Machine-learning estimates for known or invented materials

We ran ML-HSE06 + spin-orbit coupling on the AlSb0.0625As0.9375/Al0.25Ga0.75As0.5625Sb0.4375 interface, (001) orientation, at the in-plane lattice constant of AlAs0.6875P0.3125 (remark: this method failed a lab check) and found that its conduction band discontinuity ΔE_c (positive if higher in the second layer) is 0.28 eV.

We ran ML-HSE06 + spin-orbit coupling on the Ga0.3125In0.6875P/In0.1875Al0.1875Ga0.625As interface, (110) orientation, at the in-plane lattice constant of Al0.6875Ga0.3125As (remark: this method failed a lab check) and found that its conduction band discontinuity ΔE_c (positive if higher in the second layer) is 0.02 eV.

We ran ML-HSE06 + spin-orbit coupling on Hg0.1875Zn0.5Mg0.3125S0.25Te0.75/In0.5Ga0.5As0.75P0.25 on InP(001) (remark: this method failed a lab check) and found that its conduction band discontinuity ΔE_c (positive if higher in the second layer) is -0.58 eV.

We ran ML-HSE06 + spin-orbit coupling on the CdTe/Al0.9375Ga0.0625P0.25Sb0.75 interface, (001) orientation, at the in-plane lattice constant of GaSb (remark: this method failed a lab check) and found that its conduction band discontinuity ΔE_c (positive if higher in the second layer) is 0.14 eV.

When the Al0.125Ga0.875As0.8125Sb0.1875/In0.0625Al0.4375Ga0.5As interface, (001) orientation, at the in-plane lattice constant of GaAs0.5625P0.4375 is calculated with ML-HSE06 + spin-orbit coupling (remark: this method failed a lab check), the conduction band discontinuity ΔE_c (positive if higher in the second layer) is 0.09 eV.

We ran ML-HSE06 + spin-orbit coupling on CdS0.75Te0.25/GaSb on GaAs0.4375Sb0.5625(110) (remark: this method failed a lab check) and found that its conduction band discontinuity ΔE_c (positive if higher in the second layer) is 0.65 eV.

We ran ML-HSE06 + spin-orbit coupling on the AlSb/AlSb0.875As0.125 interface, (001) orientation, at the in-plane lattice constant of InAs (remark: this method failed a lab check) and found that its conduction band discontinuity ΔE_c (positive if higher in the second layer) is -0.02 eV.

We ran ML-HSE06 + spin-orbit coupling on the Al0.1875In0.8125As/InP0.5625As0.4375 interface, (110) orientation, at the in-plane lattice constant of InP (remark: this method failed a lab check) and found that its conduction band discontinuity ΔE_c (positive if higher in the second layer) is -0.02 eV.